Output of a DFT surrogate for real and hypothetical materials.

Calculations on a-Zr$_{0.57}$H$_{0.43}$ (mass density 2.464 g cm⁻³) with ML-r²SCAN+rVV10 (remark: a learned potential made the glass) yield a per-atom formation energy of -0.29 eV per atom.

Calculations on a-Sc$_{0.6}$Y$_{0.34}$Ta$_{0.06}$O$_{1.56}$ with ML-r²SCAN+rVV10 (remark: a learned potential made the glass) yield a per-atom formation energy of -3.76 eV per atom.

With ML-r²SCAN+rVV10, we obtain for amorphous Zr37Y33Hf30 oxynitride with 25% N (remark: a learned potential made the glass) a per-atom formation energy of -3.21 eV per atom.

With ML-r²SCAN, we obtain for a-Si$_{0.69}$Cu$_{0.22}$Ta$_{0.09}$ (remark: a learned potential made the glass) a per-atom formation energy of 0.23 eV per atom.

Calculations on Co$_{0.7}$Fe$_{0.18}$B$_{0.12}$ metallic glass with ML-r²SCAN (remark: a learned potential made the glass) yield a per-atom formation energy of 0.05 eV per atom.

With ML-r²SCAN+rVV10, we obtain for amorphous Ti71La21B8 oxide (remark: a learned potential made the glass) a per-atom formation energy of -3.38 eV per atom.

With ML-r²SCAN+rVV10, we obtain for a-Ta$_{0.51}$Bi$_{0.32}$Nb$_{0.17}$O$_{2.18}$ (remark: a learned potential made the glass) a per-atom formation energy of -2.60 eV per atom.

With ML-r²SCAN+rVV10, we obtain for amorphous Si63H18N19 at 2.561 g/cm³ (remark: a learned potential made the glass) a per-atom formation energy of -0.14 eV per atom.

With ML-r²SCAN+rVV10, we obtain for amorphous Bi77Al23 oxide (remark: a learned potential made the glass) a per-atom formation energy of -1.72 eV per atom.

With ML-r²SCAN+rVV10, we obtain for amorphous Si30C47H23 at 1.987 g/cm³ (remark: a learned potential made the glass) a per-atom formation energy of 0.22 eV per atom.

With ML-r²SCAN+rVV10, we obtain for a-La$_{0.74}$Hf$_{0.24}$Zr$_{0.02}$O$_{1.63}$ (remark: a learned potential made the glass) a per-atom formation energy of -3.73 eV per atom.

Calculations on amorphous Ge28Si22Se28Te22 with ML-r²SCAN+rVV10 (remark: a learned potential made the glass) yield a per-atom formation energy of -0.08 eV per atom.

With ML-r²SCAN+rVV10, we obtain for amorphous Zn52Si24Ni24 oxide (remark: a learned potential made the glass) a per-atom formation energy of -2.04 eV per atom.

Calculations on Nb$_{0.7}$Al$_{0.21}$Pt$_{0.09}$ metallic glass with ML-r²SCAN (remark: a learned potential made the glass) yield a per-atom formation energy of -0.15 eV per atom.

With ML-r²SCAN+rVV10, we obtain for a-La$_{0.45}$As$_{0.33}$Sb$_{0.22}$ (remark: a learned potential made the glass) a per-atom formation energy of -1.14 eV per atom.

Calculations on a-N-Si-C (36 at.% Si and 24 at.% C, balance N, mass density 2.856 g cm⁻³) with ML-r²SCAN+rVV10 (remark: a learned potential made the glass) yield a per-atom formation energy of -0.52 eV per atom.